Machine-learning estimates, not calculations

Crystal  Theory  Remark  Work of separation [J/m2]
Ni(111) on PtSi(011) (MnP structure)  surrogate r2SCAN+rVV10  this method has passed no lab check, and failed one on pairs that react  3.57
BN(0001) (P6_3/mmc)/Nd2O3(0001) (P-3m1) interface  surrogate r2SCAN+rVV10  -  0.27
I4/mmm Na2HgO2(001) on Fm-3m AgBr(100)  surrogate r2SCAN+rVV10  -  0.38
BiTi8O7(010) (Cmmm)/Ti2InN(0001) (P6_3/mmc) interface  surrogate r2SCAN+rVV10  -  3.37
ZnS(0001)A (P6_3mc) [4H polytype]/HfS2(0001) (P-3m1) interface  surrogate r2SCAN+rVV10  -  0.1
CoSn(20-21) (P6/mmm)/V3Sn(100) (Pm-3n) interface  surrogate r2SCAN+rVV10  -  3.19
CoSi(110) (P2_13)/Ag2F(10-10) (P-3m1) interface  surrogate r2SCAN+rVV10  -  1.91
Co(10-10) (P6_3/mmc)/BaNb4O6(001) (P4/mmm) interface  surrogate r2SCAN+rVV10  -  2.12
Pm-3m YPt3(111) on Pmmn Cu3Al(100)  surrogate r2SCAN+rVV10  -  3.42
W(111) (Im-3m)/BaSiO3(001) (P2_12_12_1) interface  surrogate r2SCAN+rVV10  this method failed a lab check: work of separation  1.17
Ca2Ta2O7(110) (Fd-3m)/SrZrO3(110) (Pm-3m) interface  surrogate r2SCAN+rVV10  -  1.2
Re(0001) on MgF2(100) (rutile structure)  surrogate r2SCAN+rVV10  this method failed a lab check: a work of adhesion's change between two substrates  0.46
LaB6(111) (Pm-3m)/ScPt3(111) (Pm-3m) interface  surrogate r2SCAN+rVV10  -  4.15
P6/mmm YCu5(0001) on P3121 GeO2(10-10)  surrogate r2SCAN+rVV10  this method failed a lab check: work of separation  3.15
Al(111) (Fm-3m)/CuRhO2(10-11) (R-3m) interface  surrogate r2SCAN+rVV10  this method failed a lab check: work of separation  3.07
Fe2B(101) (I4/mcm)/VH2(110) (Fm-3m) interface  surrogate r2SCAN+rVV10  -  3.49
Na(110) (Im-3m)/TaAs2(20-1) (C2/m) interface  surrogate r2SCAN+rVV10  -  1.42
Nb4N5(100) (I4/m)/YSi(111) (Cmcm) interface  surrogate r2SCAN+rVV10  -  2.1
CoSi(100) (P2_13)/Hf(10-10) (P6_3/mmc) interface  surrogate r2SCAN+rVV10  -  4.05
In2O3(110) (Ia-3)/ScNbO4(110) (P2/c) interface  surrogate r2SCAN+rVV10  -  2.4
Hf5Si3(10-10) (P6_3/mcm)/Sb2S3(100) (Pnma) interface  surrogate r2SCAN+rVV10  this method failed a lab check: work of separation  2.85
Fd-3m ScNi2(100) on Pm-3m Ni3Si(100)  surrogate r2SCAN+rVV10  -  4.68
ZrSe3(001) (P2_1/m)/Zn2V2O7(021) (C2/m) interface  surrogate r2SCAN+rVV10  -  0.23
Pd(110) (Fm-3m)/Ag(111) (Fm-3m) interface  surrogate r2SCAN+rVV10  -  2.71